# Learned estimates of DFT results (not calculations)

We ran ML-hybrid DFT (HSE06) on trigonal Sc4Mg3Y2O12 in P-3 and found that its high-frequency relative permittivity is 3.6.